Ba0.5Ca0.5Hf0.25Ti0.75O3/Ba0.5Pb0.5ZrO3 on KTaO3(001) was studied in an ML model of a dielectric-dependent hybrid + spin-orbit coupling (remark: this method failed a lab check), where its electron barrier from the first layer into the second equals 1.10 eV.

AuSb₂Se [R3̄m, rhombohedral] was studied in ML-r²SCAN, where its estimated band gap equals 0.00 eV.

As₂₄B₆₇Mg₉ glass was studied in ML-r²SCAN (remark: a learned potential made the glass; the modulus is about 15% above a fully relaxed glass's), where its Young's modulus equals 130 GPa.

a Sr₂Si(001) [Pnma]/Si₃N₄(101̄0) [P31c] junction was studied in ML-r2SCAN+rVV10 with HSE06 band edges, where its valence offset (film less substrate) equals 2.60 eV.

Within ML-r²SCAN, Cu₈Ga₃ [C2/m, monoclinic] is found to have a shear modulus of 46.1 GPa.

RaCa₄Tm₂Se₅S₃ [P6̄, hexagonal] was studied in ML-r²SCAN, where its electronic permittivity by r2SCAN equals 5.51.

Within an ML model of a learned potential, Ga₁₈Ge₂₀Se₄₃Te₁₉ glass is found to have a density of 4.76 g/cm³.

BaNiPdGe₂ [I4̄m2, tetragonal] was studied in ML-r²SCAN, where its bulk modulus equals 61 GPa.